Estimated by a model fitted to DFT

Crystal  Method  Remark  Result
tetragonal NbTe4(100) on a trigonal Ni2In3(01-11) substrate  ML-r²SCAN+rVV10  -  interface separation energy 1 J/m^2
γ′-Cu3Al(100) on a hexagonal PbI2(0001) [4H polytype] substrate  ML-r²SCAN+rVV10  this method failed a lab check: work of separation  interface separation energy 0.3 J/m^2
cubic Ta3Al2C(100) on a tetragonal CaMoO4(001) substrate  ML-r²SCAN+rVV10  this method failed a lab check: work of separation  interface separation energy 1.7 J/m^2
cubic PbTe(100) on a tetragonal PtS(100) substrate  ML-r²SCAN+rVV10  -  interface separation energy 1.3 J/m^2
cubic ScAl3(110) on a cubic Mo3Ga(110) substrate  ML-r²SCAN+rVV10  -  interface separation energy 4.5 J/m^2
Tl(0001) on rutile-type SnO2(100)  ML-r²SCAN+rVV10  this method failed a lab check: a work of adhesion's change between two substrates  work of interfacial separation per unit area 0.8 J/m^2
hexagonal Zn(0001) on a tetragonal Hf3Si2(100) substrate  ML-r²SCAN+rVV10  -  interface separation energy 2.9 J/m^2
monoclinic Ta2Se3(10-1) on a cubic Nb3Al2C(100) substrate  ML-r²SCAN+rVV10  -  interface separation energy 1.6 J/m^2
cubic Nb3Pt(110) on a CsCl-type LiTl(110) substrate  ML-r²SCAN+rVV10  -  interface separation energy 2.5 J/m^2
Pm-3n Nb3Te(111) on P63/mmc Mo2GaC(0001)  ML-r²SCAN+rVV10  -  interface separation energy 4.3 J/m^2
orthorhombic PdGe(011) on an orthorhombic V3B4(001) substrate  ML-r²SCAN+rVV10  -  interface separation energy 3 J/m^2
P42/mnm GeO2(110) on R-3 Ba2BiSbO6(10-14)  ML-r²SCAN+rVV10  -  interface separation energy 1.1 J/m^2
Pt(001) on Al-ended Ta2AlC(0001) (211 MAX structure)  ML-r²SCAN+rVV10  this method has passed no lab check, and failed one on pairs that react  work of interfacial separation per unit area 5.8 J/m^2
R-3 MgTiO3(01-12) on Pnnm PtO2(010)  ML-r²SCAN+rVV10  -  interface separation energy 1.1 J/m^2
hexagonal Zn(0001) on a tetragonal Zr2Si(001) substrate  ML-r²SCAN+rVV10  -  interface separation energy 3 J/m^2
marcasite-type NiSb2(010) on a rock-salt MgO(100) substrate  ML-r²SCAN+rVV10  this method failed a lab check: work of separation  interface separation energy 0.4 J/m^2
fcc Pd(110) on a monoclinic LaNbO4(22-1) substrate  ML-r²SCAN+rVV10  this method failed a lab check: work of separation  interface separation energy 1.3 J/m^2
Al3Sc(111) on fluorite-type SrF2(110)  ML-r²SCAN+rVV10  this method failed a lab check: a work of adhesion's change between two substrates  work of interfacial separation per unit area 0.5 J/m^2
tetragonal NbAs(101) on a tetragonal NbP(103) substrate  ML-r²SCAN+rVV10  -  interface separation energy 2.2 J/m^2
tetragonal Ir3Si(110) on a hexagonal Hf(0001) substrate  ML-r²SCAN+rVV10  -  interface separation energy 6.6 J/m^2
ilmenite-type CaSnO3(01-12) on a triclinic Nb2Se9(001) substrate  ML-r²SCAN+rVV10  -  interface separation energy 1 J/m^2
I4/mmm Pa(110) on Fm-3m CoSi2(111)  ML-r²SCAN+rVV10  -  interface separation energy 3.9 J/m^2
Pm-3m ThTe(111) on P-62m Pd2Si(11-21)  ML-r²SCAN+rVV10  -  interface separation energy 2.6 J/m^2
bcc W(110) on a cubic MgS(100) substrate  ML-r²SCAN+rVV10  this method failed a lab check: work of separation  interface separation energy 1.3 J/m^2